Calculated results with some random noise added

Q: What does approximate HSE06 give for the first-neighbour pair formed by Ga at a site normally held by Zn and Li occupying one Zn site in crystalline InGaZnO4, with Ga and Zn ordered in rows?
A: The binding energy with pair and constituents neutral is 2.93 eV.

Task: estimate the approximate HSE06 result for As_int(+3) in quartz-type GeO2.
Answer: rate-limiting migration barrier (along [0 1 0]) 0.87 eV

Task: estimate the approximate r2SCAN result for the W interstitial carrying total charge +2 in monoclinic ZrO2.
Answer: migration barrier (along [1 0 1]) 2.26 eV

Task: estimate the approximate HSE06 result for F on C's site next to P on C's site in 4H-SiC (remark: F_C–P_C(+4) may not be converged).
Answer: binding energy of the pair in charge state +4 -1.28 eV